{"compound": "tetragonal Cs2NpO4", "space_group": "I4/mmm, No. 139", "method": "ML-r2SCAN meta-GGA", "electron band mass [m0]": 2.4}
{"compound": "TaTi3BrO8", "space_group": "R3", "method": "ML-r2SCAN+rVV10", "electron band mass [m0]": 5}
{"compound": "orthorhombic Al2BaTe4", "space_group": "Cccm, No. 66", "method": "ML-r2SCAN+rVV10", "electron band mass [m0]": 0.3}
{"compound": "monoclinic Cl2Mo5O14", "space_group": "Cm, No. 8", "method": "ML-r2SCAN meta-GGA", "electron band mass [m0]": 1.7}
{"compound": "monoclinic Br6Cs2Hf", "space_group": "C2/m, No. 12", "method": "ML-r2SCAN+rVV10", "electron band mass [m0]": 2.1}
{"compound": "cubic K3NbTe4", "space_group": "I-43m, No. 217", "method": "ML-r2SCAN+rVV10", "electron band mass [m0]": 0.8}
{"compound": "rhombohedral Cl4Fr2Mn", "space_group": "R-3m, No. 166", "method": "ML-r2SCAN+U", "electron band mass [m0]": 0.5}
{"compound": "triclinic Se2Te14W5", "space_group": "P-1, No. 2", "method": "ML-r2SCAN+rVV10", "electron band mass [m0]": 0.9}
{"compound": "Cs2LuAgTePdSe5", "space_group": "P21/c", "method": "ML-r2SCAN+rVV10", "electron band mass [m0]": 0.9}
{"compound": "C10H18BF3NO3PS", "space_group": "P-1", "method": "ML-r2SCAN+rVV10", "electron band mass [m0]": 10}
{"compound": "tetragonal GaO6Sr2Ta", "space_group": "P4/mcc, No. 124", "method": "ML-r2SCAN meta-GGA", "electron band mass [m0]": 1.0}
{"compound": "monoclinic Be2F8MnSr", "space_group": "C2/m, No. 12", "method": "ML-r2SCAN+U", "electron band mass [m0]": 0.6}
{"compound": "orthorhombic Dy2MgNb2Ni3S12", "space_group": "Cmc21, No. 36", "method": "ML-r2SCAN meta-GGA", "electron band mass [m0]": 1.7}
{"compound": "monoclinic AcCs3Sc2Se6", "space_group": "C2/m, No. 12", "method": "ML-r2SCAN+rVV10", "electron band mass [m0]": 0.7}
{"compound": "monoclinic H16O6Se9Te2", "space_group": "Cc, No. 9", "method": "ML-r2SCAN+rVV10", "electron band mass [m0]": 1.9}
{"compound": "monoclinic CLi4O24TeW6", "space_group": "Cc, No. 9", "method": "ML-r2SCAN meta-GGA", "electron band mass [m0]": 4}
{"compound": "orthorhombic Ba2MnS5Zr", "space_group": "Cmc21, No. 36", "method": "ML-r2SCAN meta-GGA", "electron band mass [m0]": 0.6}
{"compound": "C6H6CdCl2N4", "space_group": "P21/c", "method": "ML-r2SCAN+rVV10", "electron band mass [m0]": 6}
{"compound": "Y2Be2SiO7", "space_group": "Imm2", "method": "ML-r2SCAN meta-GGA", "electron band mass [m0]": 0.8}
{"compound": "CuTcS4Br", "space_group": "P-1", "method": "ML-r2SCAN meta-GGA", "electron band mass [m0]": 3}
{"compound": "tetragonal F8Na2SrTh", "space_group": "I-4m2, No. 119", "method": "ML-r2SCAN meta-GGA", "electron band mass [m0]": 7}
{"compound": "rhombohedral Ag3O3Sc", "space_group": "R-3, No. 148", "method": "ML-r2SCAN meta-GGA", "electron band mass [m0]": 0.5}
{"compound": "Li2BiBr5", "space_group": "C2", "method": "ML-r2SCAN+rVV10", "electron band mass [m0]": 0.9}
{"compound": "monoclinic Ag4La4Rb2S9", "space_group": "C2/m, No. 12", "method": "ML-r2SCAN meta-GGA", "electron band mass [m0]": 1.0}